Machine-learning estimates, not calculations

We ran ML-HSE06 on a Be_In substitution beside a Be_In substitution in bixbyite In2O3 and found that its Fermi-level-dependent binding energy at the conduction band's bottom is -0.27 eV.
When interstitial O beside a Sr atom occupying a Zr site in monoclinic ZrO2 is calculated with estimated HSE06, the defect-pair binding energy for Sr_Zr(0) + O_i(0) → Sr_Zr–O_i(0) is 1.5 eV.